| compound | functional | remark | electron barrier height [eV] |
|---|---|---|---|
| Fm-3m CoSi<sub>2</sub>(111)/Pnma BiF<sub>3</sub>(101) interface | ML-r2SCAN+rVV10 with HSE06 band edges | this method failed a lab check | 1.46 |
| I4/mmm WSi<sub>2</sub>(110)/I4/mcm SrS<sub>2</sub>(001) interface, fit 3 | ML-r2SCAN+rVV10 with HSE06 band edges | this method failed a lab check | 1.63 |